Approximate values from a learned model for possibly hypothetical materials.

Formula, Symmetry, Case, Functional, Remark, Result
CaNi2Ti2O7, #2, -, ML-r²SCAN, -, electron effective mass m* 5.2 m₀
Sr3Nb2As4, #11, -, ML-GGA-PBEsol, -, bulk resistivity at room temperature 151 μΩ cm
ZnWC2, #186, temperature: 300, ML-r²SCAN, -, "Tr(κL)/3 of the isotopically pure material at 300 K (BTE, r2SCAN functional) 17.8 W m-1 K-1"
Ba2GaInS5(100) surface, #62, from the bulk band edges, ML-r2SCAN+rVV10, -, ionisation energy 5.98 eV
In0.5Al0.4375Ga0.0625P/Al0.1875Ga0.8125As0.9375Sb0.0625 on GaAs(001), -, -, ML-HSE06 with spin–orbit coupling, this method failed a lab check, band offset VBM(In0.5Al0.4375Ga0.0625P) − VBM(Al0.1875Ga0.8125As0.9375Sb0.0625) -0.75 eV
CaAu3Zn2(100) surface, #63, -, ML-r²SCAN, -, vacuum work function 3.83 eV
amorphous (Al2O3)0.348(HfO2)0.551(La2O3)0.101, -, -, ML-r2SCAN with HSE06's shift, a learned potential made the glass; this method failed a lab check, estimated Tauc band gap 5.84 eV
La6O8(O2), C2/m, -, ML-r²SCAN, -, B0 114 GPa
Ba3InV2O9, #166, -, ML-HSE, -, estimated VBM–CBM gap 2.33 eV
La4Co3C5, #12, -, ML-r²SCAN, -, shear modulus 32.2 GPa
BaHPt2Sn4, #38, -, ML-r²SCAN, -, Drude plasma energy ħΩ_p 4.19 eV
Ti (0001)/B2O3 (01−11) stack, -, -, ML-r2SCAN+rVV10 with HSE06 band edges, -, Schottky barrier to the conduction band 3.19 eV
amorphous Zr34As15Te51, -, -, ML-r2SCAN with HSE06's shift, a learned potential made the glass; this method failed a lab check, estimated Tauc band gap 1.36 eV
ZnBeSe2, Pmn21, "Zn migration by the vacancy mechanism, charge: 2, path: the easiest", ML-r2SCAN on a learned potential's paths, -, migration energy 0.98 eV
Rb2BaUTe4, #10, "Ba-on-U antisite defect, growth conditions most conducive to defect formation", ML-r2SCAN with HSE06 band edges, further charges may be stable, defect formation energy at mid-gap 1.10 eV
amorphous Ta53La34Y13 oxynitride with 14% N, -, -, ML-r2SCAN+rVV10, a learned potential made the glass, density ρ 7.34 g/cm³
1L-BiOBr/Sn (101), -, -, ML-r2SCAN+rVV10, -, unrelaxed work of adhesion 0.26 J/m2
SrBiGaTiO6, #6, "Bi vacancy, growth conditions most conducive to defect formation", ML-r2SCAN with HSE06 band edges, further charges may be stable, defect formation energy at mid-gap 1.28 eV
Li10Pd2Ag3, P6/mmm, -, ML-r²SCAN, -, estimated VBM–CBM gap 0.00 eV
CrSnF7, #4, -, ML-r2SCAN+U, -, B0 42.4 GPa
MoCr3N, Pm-3m, -, ML-r²SCAN, -, bulk resistivity at room temperature 45.0 μΩ cm
TaPb2O6, P1, -, ML-r2SCAN+U and HSE06, -, static relative permittivity 33.6
amorphous Al62Pb38 oxide, -, -, ML-r2SCAN+rVV10, a learned potential made the glass, E 63 GPa
Ag2S2O(01-12) surface, #166, -, ML-r2SCAN+rVV10, -, vacuum work function 5.33 eV
RaAl4O7, #31, -, "ML-HSE06 with spin-orbit coupling where it matters, over all directions", -, electron effective mass m* 0.41 m₀
"non-crystalline Si–Sr–O–N (26.9 at.% Si, 13.9 at.% Sr, 42 at.% O and 17.2 at.% N)", -, -, an ML model of a learned potential, -, density ρ 3.34 g/cm³
amorphous Si60S40 oxynitride with 26% N, -, -, ML-HSE, a learned potential made the glass, estimated bandgap energy with band tails included 4.32 eV
amorphous Y2Zn2O5 on GaN, -, -, ML-r2SCAN with hybrid band edges, a learned potential made the glass; this method failed a lab check, conduction band offset (barrier for electrons) 0.36 eV
TaZrPdAl(110) surface, #216, -, ML-r²SCAN, -, vacuum work function 4.01 eV
In0.25Al0.1875Ga0.5625As/In0.875Al0.125As0.375P0.625 on GaAs(001), -, -, ML-HSE06 with spin–orbit coupling, this method failed a lab check, band offset CBM(In0.875Al0.125As0.375P0.625) − CBM(In0.25Al0.1875Ga0.5625As) -0.12 eV
AgTaO3, #161, O vacancy, ML-HSE, further charges may be stable, donor level (1+/0) above Ev 2.80 eV
AgBiS2, I-42d, interstitial Ag, ML-r2SCAN with HSE06 band edges, further charges may be stable, donor level (1+/0) above Ev 1.46 eV